Learned estimates of DFT results for materials that may not exist

amorphous Ge<sub>0.35</sub>Se<sub>0.29</sub>S<sub>0.19</sub>Te<sub>0.17</sub> | ML-r2SCAN+rVV10 (remark: a learned potential made the glass) | density 4.2 g/cm³
amorphous Ni<sub>0.47</sub>B<sub>0.39</sub>Ta<sub>0.14</sub> | ML-r²SCAN (remark: a learned potential made the glass) | density 9.8 g/cm³
amorphous Ge<sub>0.75</sub>Si<sub>0.25</sub>O<sub>2</sub> | ML-r2SCAN+rVV10 (remark: a learned potential made the glass) | density 3.3 g/cm³
amorphous Se<sub>0.87</sub>Sb<sub>0.09</sub>Sn<sub>0.04</sub> | ML-r2SCAN+rVV10 (remark: a learned potential made the glass) | density 4.5 g/cm³
amorphous Si<sub>0.51</sub>Y<sub>0.49</sub>O<sub>1.75</sub> | ML-r2SCAN+rVV10 (remark: a learned potential made the glass) | density 3.9 g/cm³
amorphous Se<sub>0.46</sub>Sb<sub>0.39</sub>S<sub>0.15</sub> | ML-r2SCAN+rVV10 (remark: a learned potential made the glass) | density 5.0 g/cm³
amorphous In<sub>0.73</sub>Mg<sub>0.27</sub>O<sub>1.36</sub> | ML-r2SCAN+rVV10 (remark: a learned potential made the glass) | density 6.1 g/cm³
amorphous Si<sub>0.49</sub>Hf<sub>0.24</sub>Al<sub>0.18</sub>Ti<sub>0.09</sub>O<sub>1.91</sub> | ML-r2SCAN+rVV10 (remark: a learned potential made the glass) | density 4.1 g/cm³
amorphous Nb<sub>0.96</sub>Al<sub>0.04</sub>O<sub>2.46</sub> | ML-r2SCAN+rVV10 (remark: a learned potential made the glass) | density 4.1 g/cm³
amorphous aluminum boron oxynitride (B/(Al+B) = 0.45, N/(N+O) = 0.72) | ML-r2SCAN+rVV10 (remark: a learned potential made the glass) | density 2.8 g/cm³
amorphous B<sub>0.5</sub>Na<sub>0.25</sub>Si<sub>0.16</sub>Zn<sub>0.09</sub>O<sub>1.28</sub> | ML-r2SCAN+rVV10 (remark: a learned potential made the glass) | density 2.4 g/cm³
amorphous Hf<sub>0.65</sub>Si<sub>0.25</sub>Sr<sub>0.1</sub>O<sub>1.9</sub> | ML-r2SCAN+rVV10 (remark: a learned potential made the glass) | density 7.1 g/cm³
amorphous Ca<sub>0.61</sub>Hf<sub>0.31</sub>Si<sub>0.08</sub> | ML-r²SCAN (remark: a learned potential made the glass) | density 3.9 g/cm³
amorphous Ti<sub>0.72</sub>Ni<sub>0.28</sub> | ML-r²SCAN (remark: a learned potential made the glass) | density 5.6 g/cm³
amorphous Si66Nb34 oxide | ML-r2SCAN+rVV10 (remark: a learned potential made the glass) | density 2.9 g/cm³
amorphous Y44Ta36Al20 oxide | ML-r2SCAN+rVV10 (remark: a learned potential made the glass) | density 6.2 g/cm³
amorphous W42P20Cu28Al10 | ML-r²SCAN (remark: a learned potential made the glass) | density 12.1 g/cm³
amorphous In<sub>0.46</sub>Al<sub>0.44</sub>Ga<sub>0.06</sub>Zn<sub>0.04</sub>O<sub>1.48</sub> | ML-r2SCAN+rVV10 (remark: a learned potential made the glass) | density 5.2 g/cm³
amorphous Ge<sub>0.6</sub>La<sub>0.24</sub>B<sub>0.16</sub>O<sub>1.8</sub> | ML-r2SCAN+rVV10 (remark: a learned potential made the glass) | density 4.6 g/cm³
amorphous Sn<sub>0.66</sub>Zn<sub>0.24</sub>Ge<sub>0.06</sub>In<sub>0.04</sub>O<sub>1.74</sub> | ML-r2SCAN+rVV10 (remark: a learned potential made the glass) | density 6.3 g/cm³
amorphous Ge27S20Se24Te29 | ML-r2SCAN+rVV10 (remark: a learned potential made the glass) | density 4.3 g/cm³
amorphous Hf81Cu19 | ML-r²SCAN (remark: a learned potential made the glass) | density 13.2 g/cm³
amorphous scandium zinc oxynitride (Zn/(Sc+Zn) = 0.37, N/(N+O) = 0.47) | ML-r2SCAN+rVV10 (remark: a learned potential made the glass) | density 4.4 g/cm³
amorphous Mo<sub>0.6</sub>B<sub>0.21</sub>Co<sub>0.19</sub> | ML-r²SCAN (remark: a learned potential made the glass) | density 9.3 g/cm³